{"compound": "CaCr2O7", "space_group": "Cmcm", "method": "ML-r2SCAN+U+rVV10", "estimated E_gap [eV]": 2.66}
{"compound": "CaV24Si3Mo8", "space_group": "Cm", "method": "ML-DFT (r2SCAN)", "estimated E_gap [eV]": 0.00}
{"compound": "CsBa3Ti11Se23", "space_group": "C2/m", "method": "ML-DFT (r2SCAN)", "estimated E_gap [eV]": 0.00}
{"compound": "Cs2KCdF6", "space_group": "Fm-3m", "method": "ML-DFT (r2SCAN)", "estimated E_gap [eV]": 0.00}
{"compound": "Sr2ZnZrSe5", "space_group": "Cmc21", "method": "ML-r2SCAN+rVV10", "estimated E_gap [eV]": 0.85}
{"compound": "Y2GeWO8", "space_group": "I-4", "method": "ML-r2SCAN+rVV10", "estimated E_gap [eV]": 3.48}
{"compound": "Ba4InSbO8", "space_group": "Cmmm", "method": "ML-r2SCAN+rVV10", "estimated E_gap [eV]": 3.30}
{"compound": "Mn2Pd6Ag", "space_group": "C2/m", "method": "ML-DFT (r2SCAN)", "estimated E_gap [eV]": 0.00}
{"compound": "Mg14TlV11O29", "space_group": "I41/acd", "method": "ML-r2SCAN+U", "estimated E_gap [eV]": 0.67}
{"compound": "CaSrMgAs2", "space_group": "Cmc21", "method": "ML-r2SCAN+rVV10", "estimated E_gap [eV]": 1.38}
{"compound": "PdInCu3", "space_group": "C2/m", "method": "ML-DFT (r2SCAN)", "estimated E_gap [eV]": 0.00}
{"compound": "Ti2Al4Co7Ru5", "space_group": "P3m1", "method": "ML-DFT (r2SCAN)", "estimated E_gap [eV]": 0.00}
{"compound": "ZrHg2Te2MoSe8", "space_group": "P63/mmc", "method": "ML-DFT (r2SCAN)", "estimated E_gap [eV]": 0.28}
{"compound": "CaSn(NbO4)2", "space_group": "C2/m", "method": "ML-DFT (r2SCAN)", "estimated E_gap [eV]": 4.06}
{"compound": "Ti2SnC", "space_group": "R-3m", "method": "ML-DFT (r2SCAN)", "estimated E_gap [eV]": 0.00}
{"compound": "SbPt2Cu", "space_group": "Pmmn", "method": "ML-DFT (r2SCAN)", "estimated E_gap [eV]": 0.00}
{"compound": "Be2(BO3)F", "space_group": "R-3c", "method": "ML-DFT (r2SCAN)", "estimated E_gap [eV]": 6.83}
{"compound": "CuGeF6·4H2O", "space_group": "P21/c", "method": "ML-r2SCAN+rVV10", "estimated E_gap [eV]": 1.73}
{"compound": "Ba3Ca5Mn8O23", "space_group": "Pm", "method": "ML-r2SCAN+U", "estimated E_gap [eV]": 0.21}
{"compound": "Li2LaF5", "space_group": "Cmcm", "method": "ML-DFT (r2SCAN)", "estimated E_gap [eV]": 7.24}
{"compound": "Sc2Pd3Si2", "space_group": "Pbam", "method": "ML-DFT (r2SCAN)", "estimated E_gap [eV]": 0.00}
{"compound": "NbRh3Mg2", "space_group": "P4/mmm", "method": "ML-DFT (r2SCAN)", "estimated E_gap [eV]": 0.00}
{"compound": "InZrTe2", "space_group": "P63/mmc", "method": "ML-r2SCAN+rVV10", "estimated E_gap [eV]": 0.00}
{"compound": "CsK3S4F20", "space_group": "Cc", "method": "ML-DFT (r2SCAN)", "estimated E_gap [eV]": 5.06}
{"compound": "ScMgIr4Ga2", "space_group": "P4/mmm", "method": "ML-DFT (r2SCAN)", "estimated E_gap [eV]": 0.00}
{"compound": "Nb10V14AlPd7H2", "space_group": "Cmmm", "method": "ML-DFT (r2SCAN)", "estimated E_gap [eV]": 0.00}
{"compound": "LaCo2C2", "space_group": "I4/mmm", "method": "ML-DFT (r2SCAN)", "estimated E_gap [eV]": 0.00}
{"compound": "PrZnGa", "space_group": "P63/mmc", "method": "ML-DFT (r2SCAN)", "remark": "4f levels left out", "estimated E_gap [eV]": 0.00}
{"compound": "AgSn3Te4", "space_group": "Pm-3m", "method": "ML-DFT (r2SCAN)", "estimated E_gap [eV]": 0.00}
{"compound": "CrFe2Ir2Rh5O20", "space_group": "Cmmm", "method": "ML-r2SCAN+U", "estimated E_gap [eV]": 0.00}
{"compound": "Sr23MgTi4O32", "space_group": "Cc", "method": "ML-DFT (r2SCAN)", "estimated E_gap [eV]": 3.39}
{"compound": "CeRh2Sn2", "space_group": "P4/nmm", "method": "ML-DFT (r2SCAN)", "estimated E_gap [eV]": 0.00}